KZr2(AsO4)3 (R-3c); ML-r2SCAN+rVV10 shifted to the HSE06 gap; onset of direct absorption at 10 per μm 6.76 eV
PaK₂RbF₈ (I-4m2); ML-r2SCAN shifted to the HSE06 gap; onset of direct absorption at 10 per μm 7.06 eV
Hf₆SrBaO₈F₁₂ (C2/m); ML-r2SCAN shifted to the HSE06 gap + spin-orbit coupling; onset of direct absorption at 10 per μm 7.12 eV
CuSmS₂ (P2₁/c); ML-r2SCAN shifted to the HSE06 gap; onset of direct absorption at 10 per μm 2.88 eV
PuAg₂Rb₂Se₄ (C2/m); ML-r2SCAN+rVV10 shifted to the HSE06 gap; onset of direct absorption at 10 per μm 1.51 eV
In₂SrSiSe₄ (I-42m); ML-r2SCAN shifted to the HSE06 gap; onset of direct absorption at 10 per μm 2.18 eV
C₁₀H₂₂I₂N₁₀AgS₂ (P-1); ML-r2SCAN+rVV10 shifted to the HSE06 gap; onset of direct absorption at 10 per μm 4.31 eV
Sn₉NiIn₁₄Ca₇O₄₇ (Cm); ML-r2SCAN+U shifted to the HSE06 gap; onset of direct absorption at 10 per μm 5.04 eV
Au₂MgF₈ (I-4); ML-r2SCAN shifted to the HSE06 gap; onset of direct absorption at 10 per μm 5.46 eV
KCu₇CdO₈Se₂Br₉ (C2/m); ML-r2SCAN shifted to the HSE06 gap; onset of direct absorption at 10 per μm 2.78 eV
Li₂CsAs (Pmmn); ML-r2SCAN+rVV10 shifted to the HSE06 gap; onset of direct absorption at 10 per μm 2.63 eV
CrNbPbO₆ (P-31c); ML-r2SCAN+U shifted to the HSE06 gap; onset of direct absorption at 10 per μm 2.76 eV
VNaCs₂S₄ (P2₁/m); ML-r2SCAN shifted to the HSE06 gap; onset of direct absorption at 10 per μm 2.92 eV
Sr2Ti3Nb4O18 (P21/c); ML-r2SCAN shifted to the HSE06 gap; onset of direct absorption at 10 per μm 4.77 eV
KAg2NpCl6 (R-3); ML-r2SCAN+rVV10 shifted to the HSE06 gap; onset of direct absorption at 10 per μm 5.38 eV
CdPrRbTe₃ (Cmcm); ML-r2SCAN+rVV10 shifted to the HSE06 gap; onset of direct absorption at 10 per μm 2.84 eV
GdNaP₄O₁₂ (P2₁/c); ML-r2SCAN shifted to the HSE06 gap; onset of direct absorption at 10 per μm 8.92 eV
SO₃ (P4/ncc); ML-r2SCAN shifted to the HSE06 gap; onset of direct absorption at 10 per μm 8.65 eV
SrMgP4H8O8 (Ccce); ML-r2SCAN+rVV10 shifted to the HSE06 gap; onset of direct absorption at 10 per μm 7.73 eV
YPb₂TlBr₆ (R3); ML-r2SCAN+rVV10 shifted to the HSE06 gap; onset of direct absorption at 10 per μm 4.15 eV
RbHfF5 (Pm); ML-r2SCAN shifted to the HSE06 gap; onset of direct absorption at 10 per μm 9.73 eV
PrSbBr6 (C2); ML-r2SCAN+rVV10 shifted to the HSE06 gap; onset of direct absorption at 10 per μm 3.83 eV
CoV2O6 (C2/c); ML-r2SCAN+U shifted to the HSE06 gap; onset of direct absorption at 10 per μm 3.60 eV
Sm10YSbTe3S19 (Pnma); ML-r2SCAN+rVV10 shifted to the HSE06 gap; onset of direct absorption at 10 per μm 2.37 eV